ML-DFT (r2SCAN) predicts that Ba₂Ta(PO₄)₃(010) (space group Fddd, No. 70) has an E_surf of 0.6 J/m2.

ML-DFT (r2SCAN) gives SrSnO₂ (space group Pmmn, No. 59) a direction-averaged coefficient of linear thermal expansion (CLTE) at 300 K of 12 ppm/°C.

ML-hybrid DFT (HSE06) gives Ba₂LuO₅ (space group P2/c, No. 13) an optical dielectric constant of 3.6.

ML-DFT (r2SCAN) predicts that MgAg₃BW₄ (space group P2/m, No. 10) has a shear elastic modulus of 67 GPa.

ML-DFT (r2SCAN) predicts that Y2RhSb (space group Pnma) has a shear elastic modulus of 35 GPa.

ML-DFT (r2SCAN) gives HgCd₂S₃(10-11) (space group R-3m, No. 166) (from the bulk band edges) a VBM depth below vacuum of 6.0 eV.

ML-r2SCAN with HSE06 band edges gives Mn on Cu's site in LaCuSe2 (space group P21/c) (remark: further charges may be stable) a trap level Et − Ev (+/0) of 1.6 eV.

ML-r2SCAN+rVV10 gives CsScS₂ (space group P4/nmm, No. 129) a shear elastic modulus of 15 GPa.

ML-r2SCAN+rVV10 with HSE06 band edges predicts that the Ti(0001)–BP(110) (zinc blende type) interface has an n-type Schottky barrier height of 1.2 eV.

ML-r2SCAN+rVV10 gives Ca₃Pd₂V₉(012) (space group Immm, No. 71) a vacuum work function of 3.3 eV.

ML-DFT-PBEsol gives KTh₂Te₃(01-12) (space group P-3m1, No. 164) an E_surf of 0.4 J/m2.

ML-DFT-PBEsol predicts that Al₄GeO₈(20-1) (space group C2/m, No. 12) has a VBM depth below vacuum of 8.4 eV.

ML-hybrid DFT (HSE06) gives MnIrSnO6 (space group P42nm) a predicted energy gap of 1.1 eV.

ML-r2SCAN with HSE06 band edges gives CdTe(110) with a ScIr₂ overlayer (remark: this method failed a lab check) an n-type Schottky barrier height of -0.1 eV.

ML-r2SCAN with HSE06 band edges predicts that Na on Ca's site in CaH2P2O7 (space group C2/c) (remark: further charges may be stable) has an acceptor ionization energy (0/-) of 2.4 eV.

ML-DFT (r2SCAN) gives a BiTa/amorphous SiO₂ gate stack (remark: a learned potential made the glass; this method failed a lab check) an effective work function (EWF) of 4.1 eV.